Estimates, from a fitted model

# ML-estimated enthalpy of formation [eV/atom]; ML-estimated total thermal conductivity [W/m·K]; ML-estimated bulk modulus [GPa]; ML-estimated highest optical mode frequency [cm-1]
LiEuO₂: -2.95 4.83 106 540
tetragonal EuSr₄ (space group No. 139): -0.04 3.49 11.7 100
Sc₂(CLi₂)₃: -0.28 7.5 66 670
Na0.15Li0.85Cl: -2.12 2.26 31.7 260
CdBr: -0.80 1.11 21.2 180
KCdBr₃: -1.48 0.56 20.2 190
Ag₂HICl₂: -0.48 0.211 20.0 1200
Ni3SO6: -1.41 5.4 117 1100
Fe0.97Cr0.03 (space group Fm-3m): 0.04 52 155 310
Gd₂OI₃: -2.23 1.08 29.2 330
Cs₂BiBr₅: -1.44 0.245 10.8 170
orthorhombic HfScO₄ (space group No. 60): -3.79 4.72 184 780
KVO₂F₂: -2.71 1.53 32.2 950
I₆K₂Zr: -1.37 0.58 11.7 200
Tb3As11: -0.70 2.91 68 250
NbBe2: -0.28 41.6 177 720